# Approximate values from a learned model for possibly hypothetical materials

We ran ML-r2SCAN+rVV10 on amorphous Ge8S59Te33 (remark: a learned potential made the glass) and found that its mass per unit volume is 3.7 g/cm3.
When the (001) surface plane of LaBa2C10O3 (Pmmn, no. 59) is calculated with ML-r²SCAN, the surface energy σ is 0.3 J m-2.
We ran ML-r²SCAN on V7SnGe28B4Ir24 (C2/c, no. 15) and found that its shear modulus of elasticity is 86 GPa.
We ran ML-r²SCAN on the (100) surface plane of WScRaNaO6 (F-43m, no. 216) and found that its ionization energy is 4.5 eV.
We ran ML-HSE on the (210) surface plane of Cu2RbO2 (I41/amd, no. 141) (from the bulk band edges) and found that its ionization energy is 4.8 eV.
When MoFe2O6 (P63/mmc, no. 194) is calculated with ML-r2SCAN+U, the formation energy per atom is -1.6 eV per atom.
When Nb3GaN6 (P1, no. 1) is calculated with ML-r²SCAN, the estimated bandgap is 1.2 eV.
We ran ML-HSE06 + spin-orbit coupling on In0.25Al0.1875Ga0.5625As/GaAs0.0625Sb0.9375 on InP(110) (remark: this method failed a lab check) and found that its valence-band offset (In0.25Al0.1875Ga0.5625As minus GaAs0.0625Sb0.9375) is -0.9 eV.
When the Rh3Se8/Ge(111) metal-semiconductor junction is calculated with ML-r²SCAN, the interfacial energy per unit area (γ_int) is 0.4 J m-2.
We ran ML-r²SCAN on Na9SiS6 (P1, no. 1) and found that its me* is 0.8 m_e.
When ZnAs(001) [Pbca] covered by PtSe2(0001) [P-3m1] is calculated with ML-r2SCAN+rVV10 with HSE06 band edges (remark: this method failed a lab check), the n-type Schottky barrier height is 0.8 eV.
When AlLaSb2 (P4/nmm, no. 129) is calculated with ML-r2SCAN+rVV10, the estimated bandgap is 0.0 eV.
When the (010) surface plane of WVNaS6 (P-1, no. 2) is calculated with ML-r²SCAN, the ionization energy is 5.5 eV.
We ran ML-r2SCAN with HSE06 band edges on the ZrAl3/ZnO(000-1) metal-semiconductor junction (remark: this method failed a lab check) and found that its n-type Schottky barrier height is -0.1 eV.
We ran ML-r2SCAN with HSE06's shift on amorphous 93.6MgO-6.4Sc2O3 (mol%) (remark: a learned potential made the glass; this method failed a lab check) and found that its estimated band gap energy by the Tauc method is 4.6 eV.
When Zr8Li3C12 (Cmmm, no. 65) is calculated with ML-r²SCAN, the bulk elastic modulus is 167 GPa.
When a-SiO2/a-HfO2 (oxide layer: 75% Mg + 25% C) is calculated with ML-r²SCAN (remark: a learned potential made the glass; this method failed a lab check; the HfO2 is largely crystalline), the Vth shift is -0.35 V.
We ran ML-r2SCAN with hybrid band edges on a film of a-Ho2Ti2O7 on GaN (remark: a learned potential made the glass; this method failed a lab check; 4f levels left out) and found that its electron barrier height is 1.0 eV.
We ran ML-r²SCAN on an isolated Al solute atom in α-tungsten and found that its solution enthalpy referenced to the pure solute element is 0.0 eV.
We ran ML-r2SCAN with HSE06 band edges on germanium replacing antimony in LaSb3O9 (Cmcm, no. 63) (in the growth regime where the defect forms most readily) (remark: further charges may be stable) and found that its midgap formation energy is 1.9 eV.
We ran ML-r²SCAN on InAu5Pd2 (Pbam, no. 55) and found that its estimated bandgap is 0.0 eV.
We ran ML-r²SCAN on the (11-1) surface plane of InCuF5 (C2/c, no. 15) and found that its ionization energy is 7.9 eV.
When Tc3Ru on amorphous HfSiO4 with 7 O/nm² between them is calculated with ML-r²SCAN (remark: a learned potential made the glass; this method failed a lab check), the effective work function (EWF) is 5.3 eV.
When GdLa7H16S16Cl8 (P2, no. 3) is calculated with ML-HSE, the estimated bandgap is 3.9 eV.
We ran ML-HSE on the (101) surface plane of CdHgPCl (Pmma, no. 51) (from the bulk band edges) and found that its ionization energy is 6.3 eV.
We ran ML-r²SCAN on a neutral scandium monovacancy in Mg2ScLa3 (Cmmm, no. 65) (in the scandium-rich limit) and found that its defect formation energy is 1.1 eV.
When InAgTiLa2 (P21/m, no. 11) is calculated with ML-r²SCAN, the plasma frequency is 1.7 eV.
When an isolated Ni solute atom in gallium (I41/amd, no. 141) is calculated with ML-r²SCAN, the solution enthalpy referenced to the pure solute element is -0.2 eV.
We ran ML-r²SCAN on an isolated Zr solute atom in bcc vanadium and found that its solution enthalpy referenced to the pure solute element is 1.2 eV.
We ran ML-r2SCAN+rVV10 on amorphous Nb0.95Zr0.05O1.062N0.942 (remark: a learned potential made the glass) and found that its elastic modulus is 126 GPa.
When Bi2Li (Pnnm, no. 58) is calculated with ML-r²SCAN, the plasma frequency is 6.1 eV.
We ran ML-r²SCAN on the (123) surface plane of Sn3Cu2Mn4Sc18 (Immm, no. 71) and found that its workfunction is 3.5 eV.